Crystal	Space group	System	Functional	Valence band maximum below the vacuum level [eV]
MoB₂O₆ (100)	Pbcm	from the bulk band edges	ML-r2SCAN+U	8.60
InFeF₃ (11̄0)	P1̄	from the bulk band edges	ML-HSE06 hybrid DFT	4.56